At the ML-r2SCAN level, ScCrO4F [C2/m] shows a r2SCAN band gap without spin-orbit coupling of 2.6 eV.
At the ML-r2SCAN level, ZnIn2HfN4 [Pmn21] shows a r2SCAN band gap without spin-orbit coupling of 1.4 eV.